Properties predicted by machine learning

When tetragonal SrO2(001) with an orthorhombic Si2N2O(010) overlayer is calculated with ML-r2SCAN+rVV10 with HSE06 band edges, the barrier height for holes going from Si2N2O to SrO2 is 0.45 eV.